Learned estimates of DFT results for materials that may not exist (not first-principles results):

ML-r2SCAN+rVV10 run on P63/mmc C(0001) on Cmcm LaRh(010) finished: contact potential difference V_CPD = 1.74 eV
ML-r2SCAN+rVV10 run on orthorhombic Pd3S(110) deposited on orthorhombic SrSn(010) finished: contact potential difference V_CPD = 2.85 eV
ML-r2SCAN+rVV10 run on I4/mmm MoSi2(110) on I4/mmm TiH2(101) finished: contact potential difference V_CPD = 0.00 eV
ML-r2SCAN+rVV10 run on hexagonal Hf2S(0001) deposited on hexagonal Nb3Te4(11-20) finished: contact potential difference V_CPD = -0.04 eV
ML-r2SCAN+rVV10 run on cubic HfN(100) deposited on cubic NdSe(100) finished: contact potential difference V_CPD = -0.35 eV
ML-r2SCAN+rVV10 run on orthorhombic NiSi(011) deposited on orthorhombic Pd3S(110) finished: contact potential difference V_CPD = -0.26 eV
ML-r2SCAN+rVV10 run on γ′-Cu3Al(100) deposited on cubic HfW2(111) finished: contact potential difference V_CPD = -0.12 eV
ML-r2SCAN+rVV10 run on rhombohedral Bi(0001) deposited on tetragonal PdHg(110), lattice match 4 finished: contact potential difference V_CPD = -0.43 eV
ML-r2SCAN+rVV10 run on orthorhombic HfSi2(021) deposited on rock-salt GdSb(100) finished: contact potential difference V_CPD = 0.83 eV
ML-r2SCAN+rVV10 run on CsCl-type TmTl(110) deposited on orthorhombic Ru2Si(001) finished: contact potential difference V_CPD = -0.84 eV
ML-r2SCAN+rVV10 run on cubic YP(100) deposited on orthorhombic TiSi(110), lattice match 2 finished: contact potential difference V_CPD = -0.05 eV
ML-r2SCAN+rVV10 run on tetragonal TiAl3(101) deposited on fcc Cu(111) finished: contact potential difference V_CPD = -0.48 eV
ML-r2SCAN+rVV10 run on cubic CoAl(110) deposited on hexagonal NbSe2(0001) finished: contact potential difference V_CPD = -0.79 eV
ML-r2SCAN+rVV10 run on C15 ZrW2(100) deposited on cubic ErSb(100) finished: contact potential difference V_CPD = -0.06 eV
ML-r2SCAN+rVV10 run on tetragonal Pd4Se(001) deposited on rhombohedral PtTe(0001) finished: contact potential difference V_CPD = -0.04 eV
ML-r2SCAN+rVV10 run on TaN(11-20) [P-6m2] deposited on orthorhombic NbB(010) finished: contact potential difference V_CPD = 0.63 eV